crystal & functional & remark & W_sep [J/m2] \\
\hline
R-3m Al4C3(0001) on I4mm BaSrTi2O6(100) [perovskite (110)] & ML-r2SCAN+rVV10 & this method failed a lab check & 1.04 \\
Fm3̄m RbBr(100) grown on C2/c GdNbO₄(110) & ML-r2SCAN+rVV10 & this method failed a lab check & 0.58 \\
I4/m Ti5Te4(110) on Pn-3m Cu2O(110) & ML-r2SCAN+rVV10 & this method failed a lab check & 1.42 \\
I4/mmm CsAuCl₃(001) grown on Fm3̄m MgSe(100) & ML-r2SCAN+rVV10 & this method failed a lab check & 0.24 \\
P63/mmc WSe2(0001) on P4/nmm PrOBr(001) & ML-r2SCAN+rVV10 & this method failed a lab check & 0.25 \\
I4̄ ZnGa₂Se₄(100) grown on I4̄ ZnAl₂Te₄(100) & ML-r2SCAN+rVV10 & this method failed a lab check & 0.88 \\
I4̄2d SiO₂(100) grown on P3̄m1 CaZn₂P₂(0001) & ML-r2SCAN+rVV10 & this method failed a lab check & 1.39 \\
P6₃/mcm Sc₅Si₃(101̄0) grown on R3̄m RbSmO₂(101̄4), lattice match 3 & ML-r2SCAN+rVV10 & this method failed a lab check & 1.35 \\
Pa3̄ CuS₂(110) grown on I4/mmm Pt₂Si(112) & ML-r2SCAN+rVV10 & this method failed a lab check & 1.56 \\
Pnma YAlO3(100) on P2/c ZnWO4(010) & ML-r2SCAN+rVV10 & this method failed a lab check & 1.33 \\
P4/mbm YB4(100) on Ia-3d Gd3Ga5O12(110) & ML-r2SCAN+rVV10 & this method failed a lab check & 2.92 \\
F4̄3m BeTe(110) grown on Fm3̄m CrN(100) & ML-r2SCAN+rVV10 & this method failed a lab check & 0.57 \\
P6/mmm ThNi₂(101̄0) grown on I4̄2m Ag₂ZnSnS₄(001) & ML-r2SCAN+rVV10 & this method failed a lab check & 2.86 \\
Fd-3m LiZn(111) on Fm-3m Li2O(111) & ML-r2SCAN+rVV10 & this method failed a lab check & 0.62 \\
R3̄m Bi(0001) grown on Fm3̄m Rb₂PtCl₆(111) & ML-r2SCAN+rVV10 & this method failed a lab check & 0.28 \\
Fm3̄m MgS(100) grown on Pm3̄n W(111) & ML-r2SCAN+rVV10 & this method failed a lab check & 2.04 \\
P4/nmm ZrSiSe(001) on Fm-3m RbBr(100) & ML-r2SCAN+rVV10 & this method failed a lab check & 0.23 \\
P-6m2 NbN(10-10) on Fm-3m RbF(100) & ML-r2SCAN+rVV10 & this method failed a lab check & 0.30 \\
R-3m Th3N4(0001) on Pm-3m LaAlO3(110) & ML-r2SCAN+rVV10 & this method failed a lab check & 1.70 \\
R-3m RbTmS2(0001) on P63mc CdSe(10-10) & ML-r2SCAN+rVV10 & this method failed a lab check & 0.25 \\
Fm-3m Co2MnAl(110) on Fm-3m YSe(100) & ML-r2SCAN+rVV10 & this method failed a lab check & 2.03 \\
Pm-3m SrTl(110) on P63/mmc MoS2(0001) & ML-r2SCAN+rVV10 & this method failed a lab check & 0.79 \\
Fm3̄m Cu(111) grown on Pm3̄m PrB₆(111) & ML-r2SCAN+rVV10 & this method failed a lab check & 2.25 \\
R-3 Mo3Te4(01-12) on F-43m AgI(110) & ML-r2SCAN+rVV10 & this method failed a lab check & 0.33 \\